Rough figures, taken from calculations and perturbed at random

zinc-blende GaAs, nearest-neighbor pair of Zn substituting for Ga and a Ga atom occupying an As site by approximate HSE06 => binding energy, neutral complex from neutral partners 0.69 eV
alpha-GaN, Cd on Ga's site next to interstitial F by approximate HSE06 (remark: Cd_Ga–F_i(+1) can rearrange into a lower defect; Cd_Ga–F_i can rearrange into a lower defect) => transition level above valence band (+1/0) 0.2 eV
w-AlN, vacant Al site paired with Zr at a site normally held by Al at nearest-neighbour distance by approximate HSE06 (remark: v_Al can rearrange into a lower defect) => binding energy (positive if they attract) (Zr_Al(+1) + v_Al(+1) → Zr_Al–v_Al(+2)) -0.51 eV
HfO2 (Pca21), complex of Mg replacing a Hf atom and substitutional Mg on the Hf sublattice by approximate HSE06 (remark: the host may rearrange around Mg_Hf(0)) => defect-pair binding energy for Mg_Hf(-2) + Mg_Hf(0) → Mg_Hf–Mg_Hf(-2) 0.98 eV